Surrogate-model predictions for known or invented materials (not calculations)

Calculations on KCu2H3 (space group Cmcm) with ML-r2SCAN shifted to the HSE06 gap yield an onset of direct absorption at 10 per μm of 3.0 eV.

Calculations on tetragonal Sr2GdNbO6 (space group No. 123) with ML-r2SCAN shifted to the HSE06 gap yield an onset of direct absorption at 10 per μm of 4.7 eV.

Calculations on BeH2 (space group Ibam) with ML-r2SCAN shifted to the HSE06 gap yield an onset of direct absorption at 10 per μm of 7.6 eV.

Calculations on monoclinic Na3Ca2TaSe6 (space group No. 12) with ML-r2SCAN+rVV10 shifted to the HSE06 gap yield an onset of direct absorption at 10 per μm of 2.3 eV.